an ML model of the study of adsorption in HSE06 (starting from r2SCAN's structures) predicts that the (103) surface of VAs (I41md) has a ΔE_H* (HSE06) of -0.59 eV.
an ML model of the study of adsorption in HSE06 (starting from r2SCAN's structures) predicts that a (01-13) slab of trigonal RbBi2F8 (P3m1, trigonal) has a ΔE_ads(CO) at the HSE06 level of -0.27 eV.
ML-r2SCAN gives the (11-23) surface of CoAl5 (R-3c) a surface formation energy of 1.23 J m-2.
ML-r2SCAN+rVV10 predicts that the (100) surface of Ga8SbAs7 (C2) has an ionisation energy of 5.11 eV.
ML-r2SCAN predicts that a-SiO2–HfO2 (71 mol% SiO2, 29 mol% HfO2) (remark: a learned potential made the glass) has a static dielectric constant of 6.23.
ML-r2SCAN predicts that a (001) slab of tetragonal Mo5Mn (P4/mmm, tetragonal) has an electron work function of 3.96 eV.
ML-r2SCANh gives hexagonal CaGa2O4 (P63, hexagonal) a static dielectric constant ε_0 of 9.9.
ML-r2SCAN gives trigonal CaY2MgAg2 (P-3m1, trigonal) a shear modulus of 18.0 GPa.
an ML model of a dielectric-dependent hybrid + spin-orbit coupling predicts that β-Al0.5In0.5GaO3/β-AlIn0.25Ga0.75O3, strained to β-Al0.5Ga1.5O3 (001) (remark: this method failed a lab check) has a conduction-band edge of β-AlIn0.25Ga0.75O3 above that of β-Al0.5In0.5GaO3 of 0.62 eV.
ML-r2SCAN predicts that the alumina–crystalline Au3Fe interface (remark: a learned potential made the glass) has a work of separation W_sep without relaxation of 0.83 J m-2.
ML-HSE06 gives rhombohedral Pd7F12 (R-3, rhombohedral) a ΔE_f of -1.20 eV per atom.
ML-r2SCAN predicts that monoclinic KGaS2 (C2/c, monoclinic) has an average lattice thermal conductivity κ_L at 300 K without isotope scattering (Boltzmann transport equation, r2SCAN) of 1.53 W/m·K.
ML-r2SCAN with HSE06 band edges gives a Mg dopant on a Na site (Mg(Na)) in monoclinic NaNbO2F2 (P21, monoclinic) (remark: further charges may be stable) a transition level ε(+/0) measured from the VBM of 3.97 eV.
ML-r2SCAN+U predicts that hexagonal Sc3Al3Bi4O16 (P63mc, hexagonal) has a shear modulus of 72 GPa.
ML-r2SCAN+U+rVV10 predicts that Cs5MnWBr6Cl5 (Pmc21) (at 300 K) has a lattice thermal conductivity κ_l in the absence of isotopic disorder of 0.34 W/m·K.
ML-HSE06 gives triclinic K4BeO3 (P-1, triclinic) an estimated VBM–CBM gap of 3.53 eV.
ML-r2SCAN gives a (201) slab of orthorhombic Cr2SiB2 (Cmmm, orthorhombic) a surface formation energy of 2.12 J m-2.
ML-r2SCAN predicts that monoclinic Cs4Rb2Ti2O7 (Cc, monoclinic) (remark: without LO-TO splitting) has a top zone-centre optical mode of 797 1/cm.
ML-HSE06 + spin-orbit coupling gives germanium/AlAs0.5625P0.4375, strained to AlAs0.6875P0.3125 (001) (remark: this method failed a lab check) a valence-band edge of Ge above that of AlAs0.5625P0.4375 of 1.46 eV.
an ML model of the study of adsorption in HSE06 (starting from r2SCAN's structures) gives a (111) slab of cubic Al3AgF10 (Fm-3m, cubic) a ΔE_ads(CO) at the HSE06 level of -0.89 eV.
ML-r2SCAN predicts that rhombohedral K2SnHf3O9 (R3, rhombohedral) has a shear modulus of 78 GPa.
ML-r2SCAN with HSE06's shift gives amorphous Sb56Sc3S41 (remark: a learned potential made the glass; this method failed a lab check) an estimated Tauc-plot optical bandgap of 0.67 eV.
ML-r2SCAN with HSE06 band edges predicts that a film of copper dialuminide on 6H-SiC(000-1) (remark: this method failed a lab check) has an n-type barrier height of 2.12 eV.
ML-r2SCAN on a learned potential's paths predicts that diffusion of interstitial Fe in tetragonal Fe2MnSi (I4mm, tetragonal) (path: the easiest) has an activation barrier for hopping of 0.41 eV.
ML-r2SCAN gives monoclinic Sc2MoPb3Se3O18 (P2/c, monoclinic) an effective mass of electrons of 2.41 m_e.
ML-r2SCAN+rVV10 predicts that the tin disulfide monolayer/silver(111) interface has an ideal work of separation (unrelaxed) of 0.88 J m-2.
ML-r2SCAN+D3 gives a-Ga9Se71S20 (at.%) (remark: a learned potential made the glass) a formation energy of -0.04 eV per atom.
ML-r2SCAN predicts that a (311) slab of cubic ScMgRh4 (F-43m, cubic) has a surface formation energy of 1.92 J m-2.
ML-r2SCAN+rVV10 gives orthorhombic HfSn2Se4 (Imma, orthorhombic) a plasma energy ħω_p of 0.98 eV.
ML-r2SCAN with hybrid band edges gives the Al0.5Si0.5O0.7N0.7/molybdenum diselenide monolayer insulator-semiconductor interface (remark: a learned potential made the glass; this method failed a lab check) a conduction-band edge of Al0.5Si0.5O0.7N0.7 above that of MoSe2 of 1.69 eV.
ML-HSE06 predicts that tetragonal UBi2 (P4/nmm, tetragonal) has an estimated VBM–CBM gap of 0.00 eV.
ML-r2SCAN+rVV10 gives CaMg2Cl6·12H2O (R-3) a shear modulus of 9.2 GPa.